ML-r²SCAN and r²SCAN+rVV10 gives LaSCl [P4/nmm] a lattice contribution to the permittivity ε<sub>latt</sub> of 9.0.
ML-r²SCAN and r²SCAN+rVV10 predicts that YGeTe3 [R-3] has a lattice contribution to the permittivity ε<sub>latt</sub> of 4.03.